Crystal  Symmetry  Theory  Hole mass [m_e]
Cd₂SiS₄  Pnma, No. 62  ML-r2SCAN meta-GGA  1.16
Cs₂LiTiBi₂  Ibam, No. 72  ML-r²SCAN+rVV10  8.3
Cs₂OsCl₅F  I4mm, No. 107  ML-r²SCAN+rVV10  4.1
Tl2SiF6  P63mc  ML-r²SCAN+rVV10  2.72
C₁₆H₂₀CaO₁₂P₂  P1̄, No. 2  ML-r²SCAN+rVV10  9.0
K₂CdCaF₆  R3, No. 146  ML-r²SCAN+rVV10  8.1
AlVO₃  P1̄, No. 2  ML-r²SCAN+U  7.6
CsKCuBr₄  P2₁/m, No. 11  ML-r²SCAN+rVV10  1.41
SrBa₂Ti₂O₇  P4₂/mnm, No. 136  ML-r2SCAN meta-GGA  2.60
CsNaAgAs  P2₁/m, No. 11  ML-r²SCAN+rVV10  1.48
B₈H₂₄MnN₂S₁₀Sn₄  I4̄, No. 82  ML-r²SCAN+rVV10  11.0
Ce₂V₂O₇  P321, No. 150  ML-r²SCAN+U  17.3
RbKO  R3m, No. 160  ML-r²SCAN+rVV10  5.7
Na₂SrNp₂O₇  Pmmm, No. 47  ML-r2SCAN meta-GGA  4.1
Ga₄Ti₇O₂₀  C2/m, No. 12  ML-r2SCAN meta-GGA  4.3
SI₂O₆  C2/c, No. 15  ML-r²SCAN+rVV10  1.59